ML-r²SCAN+U+rVV10 gives Cs4Mn3I10 (space group I4/mmm) a widest phonon gap of 8 cm-1.
ML-r2SCAN meta-GGA predicts that GaBa<sub>2</sub>ZnSe<sub>4</sub> (space group P1) has a widest phonon gap of 23 cm-1.
ML-r2SCAN meta-GGA predicts that Ca<sub>8</sub>Zn<sub>3</sub>P<sub>4</sub> (space group P2<sub>1</sub>/c) has a widest phonon gap of 8 cm-1.
ML-r²SCAN+U gives AlGaBi<sub>3</sub>Sb<sub>3</sub>O<sub>14</sub> (space group P2<sub>1</sub>) a widest phonon gap of 12 cm-1.
ML-r²SCAN+U gives FeRhO<sub>3</sub> (space group R-3) a widest phonon gap of 30 cm-1.
ML-r2SCAN meta-GGA gives Sc<sub>2</sub>GeO<sub>5</sub> (space group C2/c) a widest phonon gap of 42 cm-1.
ML-r²SCAN+rVV10 predicts that SrCaSb (space group I4/mmm) has a widest phonon gap of 2 cm-1.
ML-r2SCAN meta-GGA gives MgSc<sub>2</sub>S<sub>3</sub> (space group I4/mmm) a widest phonon gap of 5 cm-1.
ML-r²SCAN+rVV10 predicts that C<sub>4</sub>H<sub>10</sub>CaCl<sub>4</sub>F<sub>6</sub>N<sub>2</sub> (space group C2/c) has a widest phonon gap of 1422 cm-1.
ML-r2SCAN meta-GGA gives gallium orthoniobate (space group C2/m) a widest phonon gap of 13 cm-1.
ML-r²SCAN+U predicts that RbV(HAsO<sub>3</sub>)<sub>2</sub> (space group P-1) has a widest phonon gap of 1678 cm-1.
ML-r²SCAN+U predicts that Lu2V3InB2O13 (space group P21/m) has a widest phonon gap of 94 cm-1.
ML-r2SCAN meta-GGA gives K<sub>3</sub>Al<sub>4</sub>Ag<sub>8</sub>P<sub>4</sub>Rh<sub>2</sub> (space group P4<sub>2</sub>/mnm) a widest phonon gap of 42 cm-1.
ML-r2SCAN meta-GGA predicts that Zn<sub>3</sub>TeSe<sub>2</sub> (space group Cc) has a widest phonon gap of 3 cm-1.
ML-r2SCAN meta-GGA gives GeC<sub>3</sub>O<sub>8</sub> (space group P3<sub>2</sub>21) a widest phonon gap of 280 cm-1.
ML-r2SCAN meta-GGA predicts that lithium scandium diphosphate (space group P2<sub>1</sub>) has a widest phonon gap of 178 cm-1.
ML-r2SCAN meta-GGA predicts that Ca<sub>3</sub>LaTm<sub>2</sub>Zr<sub>6</sub> (space group Imm2) has a widest phonon gap of 6 cm-1.
ML-r2SCAN meta-GGA gives CaZnSnF6 (space group P3) a widest phonon gap of 2 cm-1.
ML-r²SCAN+rVV10 gives CaY2Te4 (space group Cmcm) a widest phonon gap of 2 cm-1.
ML-r²SCAN+U gives CuRhGaO4 (space group Pmc21) a widest phonon gap of 6 cm-1.
ML-r2SCAN meta-GGA gives H18C19S3N6 (space group P-1) a widest phonon gap of 1259 cm-1.
ML-r²SCAN+rVV10 gives Ba<sub>2</sub>GeS<sub>4</sub> (space group P2<sub>1</sub>/m) a widest phonon gap of 83 cm-1.
ML-r²SCAN+U predicts that MnTi(SbO<sub>3</sub>)<sub>2</sub> (space group R-3) has a widest phonon gap of 29 cm-1.
ML-r2SCAN meta-GGA predicts that Cd4Al6O12S (space group I-43m) has a widest phonon gap of 64 cm-1.
ML-r2SCAN meta-GGA predicts that Mg<sub>4</sub>S<sub>5</sub>Cl<sub>6</sub> (space group P-1) has a widest phonon gap of 86 cm-1.
ML-r²SCAN+U predicts that Cu3Sb4O6F6 (space group R3) has a widest phonon gap of 48 cm-1.
ML-r2SCAN meta-GGA gives La<sub>2</sub>Mn<sub>2</sub>O<sub>3</sub>S<sub>2</sub> (space group I4/mmm) a widest phonon gap of 0 cm-1.
ML-r²SCAN+rVV10 predicts that LiGaTe<sub>2</sub>P<sub>2</sub>Se (space group Pmn2<sub>1</sub>) has a widest phonon gap of 41 cm-1.
ML-r2SCAN meta-GGA gives SrNb2O6 (space group C2221) a widest phonon gap of 37 cm-1.
ML-r2SCAN meta-GGA gives Li<sub>11</sub>Fe<sub>2</sub>I<sub>2</sub>N<sub>5</sub> (space group P-1) a widest phonon gap of 29 cm-1.
ML-r2SCAN meta-GGA predicts that K<sub>4</sub>BaCaBe<sub>2</sub>Si<sub>25</sub> (space group P-3m1) has a widest phonon gap of 26 cm-1.
ML-r²SCAN+rVV10 predicts that Mn(HF<sub>2</sub>)<sub>2</sub> (space group Fddd) has a widest phonon gap of 979 cm-1.